Calculated results with some random noise added

According to approximate HSE06, Sn migration by the vacancy mechanism in HfO2 [Pca21] (polar orthorhombic, on Hf's site, paired with a vacancy of Hf, charge -4) (remark: The r2SCAN search in the smaller supercell gave a path whose top lies 0.5 eV above this path's highest saddle in that same cell; The r2SCAN search in 96 sites also met a path whose top is at only about 2.2 eV) has an energy barrier for diffusion (excluding formation) (along [0 0 1]) of 2.13 eV.